Estimates, from a fitted model

# ML-estimated melting point [K]; ML-estimated formation enthalpy [eV/atom]; ML-estimated Vickers hardness [GPa]; ML-estimated bulk modulus B [GPa]; ML-estimated mean atomic volume [Å^3]
CoNaCl3: 683 -1.5 0.97 21.6 23
cerium monocarbide: 2133 -0.47 6.7 88 18.9
MoI5: 567 -0.20 0.83 11.7 37
PbSeS3: 738 -0.22 0.86 29.8 24
Cs0.6Rb2.4PrCl6: 1048 -2.4 0.53 15.9 36
NbSi: 2428 -0.64 13.2 196 15.3
HfTl: 1732 -0.14 1.84 93 22
O3Bi2S2: 889 -1.0 2.25 46.1 18.0